crystal & space group & functional & plasma frequency [eV] \\
\hline
Al3In2AgIrPt12 & Cmcm & ML-r²SCAN & 3.47 \\
Mg$_{2}$Ti$_{9}$Ga$_{16}$Rh$_{9}$ & P1, #1 & ML-r²SCAN & 1.58 \\
CsInRh$_{4}$Se$_{6}$ & P3m1, #156 & ML-r2SCAN+rVV10 & 1.86 \\
ZrV$_{2}$ & I4/mmm, #139 & ML-r²SCAN & 3.06 \\
Ni$_{9}$CuSn$_{2}$ & P4/mmm, #123 & ML-r²SCAN & 3.24 \\
Au4Sn2Sb & P21/m & ML-r²SCAN & 5.06 \\
Rh4ZnSi2 & P3 & ML-r²SCAN & 2.62 \\
AgTeSe$_{2}$ & P4/mmm, #123 & ML-r2SCAN+rVV10 & 6.74 \\